# Neural-network predictions for possibly hypothetical materials

With ML-DFT (r2SCAN), we obtain for non-crystalline (Ta2O5)0.71(Al2O3)0.29 (remark: a learned potential made the glass) an estimated Eg including tail states of 3.66 eV.
With ML-hybrid DFT (HSE06), we obtain for amorphous Si42Sr34Y24 oxide (remark: a learned potential made the glass) an estimated Eg including tail states of 5.34 eV.
Calculations on non-crystalline (SiO2)0.71(La2O3)0.136(TiO2)0.107(Y2O3)0.047 with ML-hybrid DFT (HSE06) (remark: a learned potential made the glass) yield an estimated Eg including tail states of 5.00 eV.
With ML-DFT (r2SCAN), we obtain for non-crystalline Si0.36Al0.32Sc0.2Ti0.12O1.16N0.39 (remark: a learned potential made the glass) an estimated Eg including tail states of 2.45 eV.
With ML-DFT (r2SCAN), we obtain for amorphous As87Al13 oxide (remark: a learned potential made the glass) an estimated Eg including tail states of 3.34 eV.
With ML-DFT (r2SCAN), we obtain for non-crystalline Y0.56Si0.44O1.11N0.41 (remark: a learned potential made the glass) an estimated Eg including tail states of 3.49 eV.
Calculations on amorphous La48Al30Si22 oxide with ML-DFT (r2SCAN) (remark: a learned potential made the glass) yield an estimated Eg including tail states of 4.32 eV.
Calculations on non-crystalline Ge71As22Sb7 (at.%) with ML-hybrid DFT (HSE06) (remark: a learned potential made the glass) yield an estimated energy gap excluding band tails of 1.48 eV.
With ML-hybrid DFT (HSE06), we obtain for non-crystalline Ge11Si8As9Se72 (at.%) (remark: a learned potential made the glass) an estimated energy gap excluding band tails of 2.44 eV.
With ML-r²SCAN+D3, we obtain for non-crystalline Si7As15Se78 (at.%) (remark: a learned potential made the glass) an estimated energy gap excluding band tails of 1.71 eV.
With ML-hybrid DFT (HSE06), we obtain for amorphous Ge32As20S48 (remark: a learned potential made the glass) an estimated energy gap excluding band tails of 2.24 eV.
Calculations on amorphous Mg65Si25Ti10 oxynitride with 34% N with ML-DFT (r2SCAN) (remark: a learned potential made the glass) yield an estimated Eg including tail states of 2.61 eV.
Calculations on non-crystalline (TiO2)0.726(Al2O3)0.191(Y2O3)0.083 with ML-DFT (r2SCAN) (remark: a learned potential made the glass) yield an estimated Eg including tail states of 3.05 eV.
Calculations on non-crystalline SiO2–Al2O3 (92.5 mol% SiO2, 7.5 mol% Al2O3) with ML-hybrid DFT (HSE06) (remark: a learned potential made the glass) yield an estimated Eg including tail states of 6.20 eV.
With ML-r²SCAN+D3, we obtain for non-crystalline Ge16Te18Se66 (at.%) (remark: a learned potential made the glass) an estimated energy gap excluding band tails of 1.45 eV.
Calculations on non-crystalline (SrO)0.562(SiO2)0.396(La2O3)0.026(Ta2O5)0.016 with ML-hybrid DFT (HSE06) (remark: a learned potential made the glass) yield an estimated Eg including tail states of 5.16 eV.
With ML-DFT (r2SCAN), we obtain for non-crystalline (SrO)0.484(Al2O3)0.153(SiO2)0.242(Ta2O5)0.121 (remark: a learned potential made the glass) an estimated Eg including tail states of 4.19 eV.
With ML-DFT (r2SCAN), we obtain for non-crystalline (Al2O3)0.676(Ga2O3)0.229(TiO2)0.095 (remark: a learned potential made the glass) an estimated Eg including tail states of 3.47 eV.
With ML-r²SCAN+D3, we obtain for non-crystalline Te43S57 (at.%) (remark: a learned potential made the glass) an estimated energy gap excluding band tails of 1.20 eV.
Calculations on melt-quenched amorphous Si–Al–Mg–Ti–O–N (17.3 at.% Si, 10.5 at.% Al, 9.7 at.% Mg, 4.6 at.% Ti, 34.7 at.% O and 23.1 at.% N) with ML-hybrid DFT (HSE06) (remark: a learned potential made the glass) yield an estimated Eg including tail states of 3.33 eV.
With ML-r²SCAN+D3, we obtain for non-crystalline Ge8Sb9Se83 (at.%) (remark: a learned potential made the glass) an estimated energy gap excluding band tails of 1.46 eV.
With ML-hybrid DFT (HSE06), we obtain for non-crystalline Al18Ge28S54 (at.%) (remark: a learned potential made the glass) an estimated energy gap excluding band tails of 2.61 eV.
With ML-DFT (r2SCAN), we obtain for amorphous Se45La41Sc14 oxide (remark: a learned potential made the glass) an estimated Eg including tail states of 3.46 eV.
With ML-DFT (r2SCAN), we obtain for non-crystalline Si0.88Sc0.09Al0.03O1.23N0.48 (remark: a learned potential made the glass) an estimated Eg including tail states of 3.31 eV.
With ML-DFT (r2SCAN), we obtain for non-crystalline (Al2O3)0.404(Ta2O5)0.321(Y2O3)0.11(SiO2)0.165 (remark: a learned potential made the glass) an estimated Eg including tail states of 3.93 eV.
With ML-DFT (r2SCAN), we obtain for non-crystalline (SiO2)0.695(Y2O3)0.171(Ta2O5)0.049(TiO2)0.085 (remark: a learned potential made the glass) an estimated Eg including tail states of 3.56 eV.
Calculations on non-crystalline Ge18As29Se29S24 (at.%) with ML-hybrid DFT (HSE06) (remark: a learned potential made the glass) yield an estimated energy gap excluding band tails of 2.32 eV.
Calculations on non-crystalline Ga2O3–Al2O3 (74 mol% Ga2O3, 26 mol% Al2O3) with ML-hybrid DFT (HSE06) (remark: a learned potential made the glass) yield an estimated Eg including tail states of 4.31 eV.
With ML-hybrid DFT (HSE06), we obtain for non-crystalline Ge4Si15Te22Se59 (at.%) (remark: a learned potential made the glass) an estimated energy gap excluding band tails of 2.02 eV.
Calculations on non-crystalline Si0.83Al0.17O1.75N0.11 with ML-DFT (r2SCAN) (remark: a learned potential made the glass) yield an estimated Eg including tail states of 4.48 eV.
With ML-hybrid DFT (HSE06), we obtain for amorphous Si51La40Ti9 oxynitride with 33% N (remark: a learned potential made the glass) an estimated Eg including tail states of 3.66 eV.
Calculations on non-crystalline Ge17Sb30S53 (at.%) with ML-r²SCAN+D3 (remark: a learned potential made the glass) yield an estimated energy gap excluding band tails of 1.66 eV.